These calculated values have been blurred a little, so none is exact.

[approximate DFT-r2SCAN] The energy change on moving the impurity from the interior of GaN to the interior of AlN for AlN on GaN(0001) with H incorporated interstitially at the interface (2D concentration of 2.85×10¹⁴ atoms per cm²) is about -0.12 eV.
The approximate DFT-r2SCAN binding energy between a solute atom and a vacancy (positive if favourable) for vacancy-mediated Re diffusion on the Ti sublattice in hcp Ti (P63/mmc, hexagonal) is about 0.2 eV.
In approximate DFT-r2SCAN, the E_seg (from bulk Ge) associated with Na as an interstitial at the interface of Si0.5Ge0.5 on Ge(001) (0.78×10¹⁴ per cm²) (remark: the alloy is an ordered stand-in) is -0.04 eV.
Within approximate DFT-HSE06, the binding energy of the complex ((N_O-Zr_Sc)[1+] from N_O[0] + Zr_Sc[1+], > 0 is attractive) for a defect pair of a N-for-O substitution and a Zr-for-Sc substitution in bixbyite Sc2O3 comes to about 0.2 eV.
The value we adopt for the approximate DFT-HSE06 (0/1-) CTL below the CBM of a defect pair of a N-for-O substitution and a missing O atom in monoclinic ZrO2 (P21/c, monoclinic) is 0.74 eV.
In the approximate DFT-HSE06 description of a substitutional Sb impurity (Ge or Si site) at the Si0.5Ge0.5-on-Si(001) interface (2D concentration of 1.69×10¹⁴ atoms per cm²) (remark: the alloy is an ordered stand-in), the E_seg (from bulk Si) is 0.01 eV.
With exchange and correlation described by approximate DFT-r2SCAN, the three-dimensional diffusion barrier (upper limit) for Na migration by the interstitial mechanism in ZnO (P63mc, wurtzite, charge +1) is about 1.06 eV.
Approximate DFT-r2SCAN | N_i migration in orthorhombic YF3 (Pnma, orthorhombic, q=-3) (remark: r2SCAN's barrier changed by +0.31 eV from the smaller supercell to the larger, so it may not be converged in the cell's size) | three-dimensional diffusion barrier (upper limit) | 2.01 eV
